Surrogate-model predictions for materials that may not exist

Ag5HgAsO6 (space group P-31c) | ML-DFT (r2SCAN) | modulus of elasticity in shear 19.8 GPa
Ca7Cu7Sb4Ru29 (space group C2/m, monoclinic), (310) slab | ML-RPBE | RPBE E_ad(CO) -1.90 eV
amorphous Ti0.7Ga0.3O1.85 on GaN | ML-r2SCAN with hybrid band edges (remark: a learned potential made the glass; this method failed a lab check) | CBO (barrier for electrons) 0.92 eV
V(110)/monolayer MoSi2N4 junction | ML-r2SCAN+rVV10 | unrelaxed W_sep 1.10 J m⁻²
ZrVN2 (space group P63/mmc, hexagonal), (10-11) slab | ML-DFT (r2SCAN) | surface energy 1.71 J m⁻²
La2GdO3 (space group P-3m1, trigonal) | ML-r2SCAN+rVV10 | incompressibility 140 GPa
YAgSn (space group P63mc, hexagonal) | ML-r2SCAN+rVV10, from the Fermi surface | mean free-carrier plasma frequency ω_pl 1.81 eV
Hf3Ir4In2Sb3 (space group P-43m, cubic) | ML-r2SCAN+rVV10 | estimated band gap 0.00 eV
Ga2GeS4 (space group Cccm, orthorhombic) | ML-hybrid DFT (HSE06) | estimated band gap 2.61 eV
Bi2GeO5(100) (Cmc21)/GaAs(110) (F-43m) heterostructure | ML-r2SCAN+rVV10 with HSE06 band edges | VBM of the film relative to the substrate -2.80 eV
CsAgHfTe3 (space group P21/m, monoclinic), (102) slab | ML-r2SCAN+rVV10 | surface energy 0.36 J m⁻²
Se8H16CuO12 (space group P-1, triclinic), (001) slab, from the bulk band edges | ML-r2SCAN+U+rVV10 | E_vac − E_VBM 5.94 eV
β-Al0.5In0.25Ga1.25O3/β-(Al0.375Ga0.625)2O3 heterojunction grown on β-AlIn0.5Ga0.5O3(010) | an ML model of a dielectric-dependent hybrid with spin–orbit coupling (remark: this method failed a lab check) | CBM of the second layer relative to the first layer 0.50 eV
SrTi0.75Ge0.25O3/BiScO3 heterojunction grown on PrScO3(001) | an ML model of a dielectric-dependent hybrid with spin–orbit coupling (remark: this method failed a lab check) | CBM of the second layer relative to the first layer 0.59 eV
Ca3Ti2O7 (space group Cmc21), P on O's site | ML-hybrid DFT (HSE06) (remark: further charges may be stable) | (+1/0) CTL above the VBM 2.93 eV
Na9As3Se8S3 (space group Fmmm, orthorhombic) | ML-r2SCAN+rVV10 | formation enthalpy -0.85 eV/atom